Surrogate-model predictions

ML-HSE gives a substitutional N impurity at the O site neighboring a substitutional Si impurity at the Zr site in HfO4Zr (#7) (an ordered alloy) a complex binding energy (> 0 is attractive) for (N_O-Si_Zr)^{5+} from N_O^{5+} + Si_Zr^{0} of 2.69 eV.
ML-estimated HSE gives a substitutional Ti impurity at the Si site neighboring an interstitial Cr atom in 4H-CSi (#186) a complex binding energy (> 0 is attractive) for (Ti_Si-Cr_i)^{0} from Ti_Si^{0} + Cr_i^{0} of 1.13 eV.
surrogate HSE gives Al on Zn's site next to interstitial Mn in wurtzite ZnO (P63mc) a complex binding energy (> 0 is attractive) for EF at midgap of -0.9 eV.
ML-HSE gives a substitutional Be impurity at the In site neighboring a substitutional P impurity at the Zn site in GaInO4Zn (#10) (an ordered alloy) (remark: shallow levels aren't counted) an E(2+/0) - E_VBM of 2.62 eV.
surrogate HSE predicts that Li on Al's site next to Sn on Al's site in wurtzite AlN (P63mc) (remark: shallow levels aren't counted) has an acceptor ionization energy (0/-) of 1.34 eV.
ML-r²SCAN predicts that Sc migration by the interstitial mechanism in LiTaO3 (R3c) (rhombohedral, charge +3) has a migration barrier of 2.67 eV.
surrogate HSE predicts that an interstitial Cl atom neighboring an interstitial Cr atom in Si (remark: shallow levels aren't counted) has an E(+/0) - E_VBM of 0.99 eV.
surrogate HSE gives a substitutional Bi dopant neighboring an interstitial N atom in Ge a complex binding energy (> 0 is attractive) for (Bi_Ge-N_i)^{0} from Bi_Ge^{+} + N_i^{-} of 0.75 eV.
surrogate HSE predicts that interstitial Co (Co_i) diffusion in Cu2O (#224) (cuprite, charge state +1) has a migration barrier of 0.61 eV.
ML-predicted HSE predicts that S on O's site next to interstitial Ni in monoclinic HfO2 (P21/c) (remark: shallow levels aren't counted) has an E(8+/6+) - E_VBM of 0.56 eV.
ML-HSE predicts that Lu on In's site next to a vacancy of In in bixbyite In2O3 (Ia-3) has a complex binding energy (> 0 is attractive) for (Lu_In-Va_In)^{2+} from Lu_In^{0} + Va_In^{2+} of 0.27 eV.
ML-estimated HSE predicts that a substitutional Fe impurity at the Sr site neighboring an interstitial Li atom in tetragonal O3SrTi (#140) (remark: shallow levels aren't counted) has an E(3+/2+) - E_VBM of 0.39 eV.